These calculated values have been blurred a little, so none is exact

{"compound": "BN", "space_group": "F-43m", "system": "interstitial beryllium diffusion, zinc-blende, charge +2", "method": "approximate HSE06", "migration barrier (in all three dimensions) [eV]": 2.46}
{"compound": "Al2O3", "space_group": "R-3c", "system": "Y_Al-V_Al pair in the -3 charge state, corundum", "method": "approximate r2SCAN", "kinetic barrier to long-range diffusion (in all three dimensions) [eV]": 2.7}